Machine-learning estimates for materials that may not exist (not first-principles results)

With ML-DFT (r2SCAN), we obtain for trigonal ScIr2C2 (#156) a bulk over shear modulus of 2.8.
With ML-DFT (r2SCAN), we obtain for tetragonal Pd4TiO5 (#123) a bulk over shear modulus of 4.7.
Calculations on HgMg4S5 (C2/m) with ML-DFT (r2SCAN) yield a bulk over shear modulus of 1.7.
Calculations on orthorhombic ZrPd3C4 (#25) with ML-DFT (r2SCAN) yield a bulk over shear modulus of 2.4.
With ML-DFT (r2SCAN), we obtain for monoclinic Ca4La4Ti6Pd33W6 (#12) a bulk over shear modulus of 2.7.
Calculations on chalcopyrite MgSnSb2 with ML-r2SCAN+rVV10 yield a bulk over shear modulus of 2.4.
With ML-DFT (r2SCAN), we obtain for orthorhombic Ti2VAl3 (#65) a bulk over shear modulus of 1.5.
Calculations on tetragonal Rb4Li8MgBi6 (#127) with ML-r2SCAN+rVV10 yield a bulk over shear modulus of 1.5.
With ML-DFT (r2SCAN), we obtain for monoclinic Cu9Ni4 (#12) a bulk over shear modulus of 2.7.
Calculations on tetragonal CuAu2Zn (#123) with ML-DFT (r2SCAN) yield a bulk over shear modulus of 5.6.
With ML-DFT (r2SCAN), we obtain for monoclinic Ba3Pm5Cu9Sn6Au3 (#10) a bulk over shear modulus of 2.0.
With ML-DFT (r2SCAN), we obtain for monoclinic Cs2Np2(PO4)F7 (#14) a bulk over shear modulus of 2.4.
Calculations on triclinic C6H12N2O2P (#2) with ML-r2SCAN+rVV10 yield a bulk over shear modulus of 2.2.
Calculations on hexagonal ordered Na2Ag4Te1.5Se1.5 (#173) with ML-DFT (r2SCAN) yield a bulk over shear modulus of 3.2.
Calculations on tetragonal NiGeAs2 (#122) with ML-DFT (r2SCAN) yield a bulk over shear modulus of 2.7.
With ML-DFT (r2SCAN), we obtain for Y2Mg30Sc3W5 (P4/mmm) a bulk over shear modulus of 1.6.
Calculations on NiCoZn5 (P4/mmm) with ML-DFT (r2SCAN) yield a bulk over shear modulus of 2.4.
With ML-DFT (r2SCAN), we obtain for rhombohedral Cs2Zr(BO3)2 (#166) a bulk over shear modulus of 2.1.
With ML-DFT (r2SCAN), we obtain for rhombohedral SmRb6Te8 (#148) a bulk over shear modulus of 2.2.
With ML-r2SCAN+rVV10, we obtain for tetragonal CaLaSe (#139) a bulk over shear modulus of 1.6.
Calculations on Zr2Pt2Au (P4/mbm) with ML-DFT (r2SCAN) yield a bulk over shear modulus of 3.2.
Calculations on monoclinic Ca2Hf3S8 (#12) with ML-DFT (r2SCAN) yield a bulk over shear modulus of 2.4.
With ML-DFT (r2SCAN), we obtain for tetragonal Ga3Co2Ni6W (#139) a bulk over shear modulus of 2.6.
With ML-r2SCAN+rVV10, we obtain for triclinic C2H12ScN10O6 (#2) a bulk over shear modulus of 2.5.
Calculations on monoclinic Sc2V4In9Co6Si3 (#3) with ML-DFT (r2SCAN) yield a bulk over shear modulus of 1.8.
With ML-DFT (r2SCAN), we obtain for Np3GeN (Cmcm) a bulk over shear modulus of 1.7.
Calculations on tetragonal Ba6In3SnSbPd9 (#123) with ML-DFT (r2SCAN) yield a bulk over shear modulus of 2.8.
Calculations on tetragonal Ca3YAl8 (#128) with ML-DFT (r2SCAN) yield a bulk over shear modulus of 1.3.
With ML-r2SCAN+rVV10, we obtain for tetragonal BAlSb2 (#115) a bulk over shear modulus of 1.5.
Calculations on hexagonal Y2SnC (#194) with ML-DFT (r2SCAN) yield a bulk over shear modulus of 1.5.
Calculations on cubic TiNiPtIn (#216) with ML-DFT (r2SCAN) yield a bulk over shear modulus of 5.6.
With ML-DFT (r2SCAN), we obtain for tetragonal Ba2LiAl10In3Ge4N20 (#81) a bulk over shear modulus of 1.7.